Estimates, from a fitted model

Caption: Sb$_{1.95}$Yb$_{0.05}$Te$_{3}$ unit cell. ML-estimated compression modulus: 29 GPa.
Caption: Bi$_{2}$FeLaO$_{6}$ unit cell. ML-estimated band gap: 1.62 electron-volts.